Predictions of a model fitted to DFT for possibly hypothetical materials (not first-principles results):

Task: estimate the ML-r²SCAN + spin-orbit coupling result for Sc2B3N5 in P2_1, #4.
Answer: energy separation of the spin-split valence bands 0.07 meV

Q: What does ML-r²SCAN + spin-orbit coupling give for Bi4HgO9 in P2/c, #13?
A: The energy separation of the spin-split valence bands is 0.00 meV.

Q: What does ML-r²SCAN + spin-orbit coupling give for LiLuSnTe3 in P21/m?
A: The energy separation of the spin-split valence bands is 0.00 meV.

Q: What does ML-r²SCAN + spin-orbit coupling give for Bi6TiNb2O16 in C2?
A: The energy separation of the spin-split valence bands is 1.74 meV.

Q: What does ML-r²SCAN + spin-orbit coupling give for BeZnSbAuO6 in P2_1/m, #11?
A: The energy separation of the spin-split valence bands is 0.00 meV.

Q: What does ML-r²SCAN + spin-orbit coupling give for RuCd2O4 in Pbam?
A: The energy separation of the spin-split valence bands is 0.00 meV.

Q: What does ML-r²SCAN + spin-orbit coupling give for Cs2In2Te3 in C2/m, #12?
A: The energy separation of the spin-split valence bands is 0.00 meV.

Q: What does ML-r²SCAN + spin-orbit coupling give for MgCd3Ag4P14 in P-3m1, #164?
A: The energy separation of the spin-split valence bands is 0.00 meV.

Q: What does ML-r²SCAN + spin-orbit coupling give for FrAgCl2 in Cmcm?
A: The energy separation of the spin-split valence bands is 0.00 meV.

Q: What does ML-r²SCAN + spin-orbit coupling give for O5H5NIBr in P-1, #2?
A: The energy separation of the spin-split valence bands is 0.00 meV.

Task: estimate the ML-r²SCAN + spin-orbit coupling result for Li8H8Br2Se6 in P2_1/c, #14.
Answer: energy separation of the spin-split valence bands 0.00 meV

Task: estimate the ML-r²SCAN + spin-orbit coupling result for Zn3Si8P14 in P2_1/c, #14.
Answer: energy separation of the spin-split valence bands 0.00 meV

Q: What does ML-r²SCAN + spin-orbit coupling give for CsRb2Ge2I7 in C2/m, #12?
A: The energy separation of the spin-split valence bands is 0.00 meV.

Task: estimate the ML-r²SCAN + spin-orbit coupling result for Yb3Y9S2O24 in R-3, #148.
Answer: energy separation of the spin-split valence bands 0.00 meV

Task: estimate the ML-r²SCAN + spin-orbit coupling result for Al4PbO4 in Cmcm.
Answer: energy separation of the spin-split valence bands 0.00 meV

Task: estimate the ML-r²SCAN + spin-orbit coupling result for SrLaInS4 in Pnma, #62.
Answer: energy separation of the spin-split valence bands 0.00 meV

Q: What does ML-r²SCAN + spin-orbit coupling give for NaBaBrCl2 in Pccn, #56?
A: The energy separation of the spin-split valence bands is 0.00 meV.

Task: estimate the ML-r²SCAN + spin-orbit coupling result for Tl3CoSi3AsS10 in P2_1, #4.
Answer: energy separation of the spin-split valence bands 2.31 meV

Task: estimate the ML-r²SCAN + spin-orbit coupling result for Sr3Bi4O9 in R-3, #148.
Answer: energy separation of the spin-split valence bands 0.00 meV

Task: estimate the ML-r²SCAN + spin-orbit coupling result for C15H8FClO2 in P-1, #2.
Answer: energy separation of the spin-split valence bands 0.00 meV

Q: What does ML-r²SCAN + spin-orbit coupling give for CsRbS in P4/nmm, #129?
A: The energy separation of the spin-split valence bands is 0.00 meV.

Q: What does ML-r²SCAN + spin-orbit coupling give for B14H22N8O12 in P-1, #2?
A: The energy separation of the spin-split valence bands is 0.00 meV.

Task: estimate the ML-r²SCAN + spin-orbit coupling result for Rb2SiH2 in C2/m, #12.
Answer: energy separation of the spin-split valence bands 0.00 meV

Task: estimate the ML-r²SCAN + spin-orbit coupling result for In(OH)S in P2_1/m, #11.
Answer: energy separation of the spin-split valence bands 0.00 meV